Surrogate-model predictions

| compound | space group | system | functional | remark | result |
|---|---|---|---|---|---|
| monoclinic HfO2 | - | nearest-neighbor pair of a Ni_i interstitial and a Cu interstitial | ML-estimated HSE06 | - | binding energy (positive if they attract) (Cu_i(+1) + Ni_i(0) → Cu_i–Ni_i(+1)) 0.43 eV |
| β-Si3N4 | P63/m | Se_N-V_Si complex | surrogate HSE06 | shallow levels aren't counted | depth of the 0/-1 level below the CBM 4.28 eV |
| fluorite CaF2 | - | La_Ca-Nb_Ca complex | ML-HSE06 | - | energy lowering upon pairing, La_Ca(0) + Nb_Ca(-1) → La_Ca–Nb_Ca(-1) 1.04 eV |
| 4H-SiC | - | Mg_Si-N_Si pair | surrogate HSE06 | shallow levels aren't counted | transition level above valence band (-1/-2) 2.96 eV |
| h-BN | P63/mmc | Ti on B's site next to Y on B's site | ML-HSE06 | - | binding energy (positive if they attract) (Ti_B(+1) + Y_B(+1) → Ti_B–Y_B(+2)) 0.19 eV |
| Hf0.5Zr0.5O2 in hafnia's polar orthorhombic form, with Hf and Zr in alternate (001) planes | - | Mg on the Zr sublattice adjacent to Zn occupying one Hf site | ML-estimated HSE06 | shallow levels aren't counted | transition level below conduction band (-1/-2) 4.16 eV |
| C-type Y2O3 | - | nearest-neighbor pair of a Se_O substitution and germanium in place of one yttrium atom | ML-estimated HSE06 | shallow levels aren't counted | ε(+5/+4) − E_V 0.21 eV |
| GaAs | F-43m | W_int in charge state 0, zinc-blende | estimated r2SCAN | - | migration energy 1.35 eV |